Estimated by a model fitted to DFT

Sn(100) covered by CuS₂(110) by estimated r2SCAN+rVV10 -> W_sep 0.9 J/m^2
BaF₂(111) covered by LuMg(111) by estimated r2SCAN+rVV10 (remark: this method failed a lab check: work of separation) -> W_sep 1.11 J/m^2
Pnma TiB(101) on P63/mmc Sm(0001) by estimated r2SCAN+rVV10 -> W_sep 3.09 J/m^2
ZnO(0001)B covered by Mg(0001) by estimated r2SCAN+rVV10 (remark: this method failed a lab check: work of separation) -> W_sep 2.32 J/m^2
MgV₂O₆(101̄) covered by V₅Si₃(110) by estimated r2SCAN+rVV10 (remark: this method failed a lab check: work of separation) -> W_sep 2.79 J/m^2
HfTe₃(001) covered by Ba₃SnO(100) by estimated r2SCAN+rVV10 -> W_sep 1.51 J/m^2
PtTe₂(0001) covered by ZrGe(001) by estimated r2SCAN+rVV10 -> W_sep 1.29 J/m^2
YbSi₂(112̄0) covered by Mo₃Ge(111) by estimated r2SCAN+rVV10 -> W_sep 3.56 J/m^2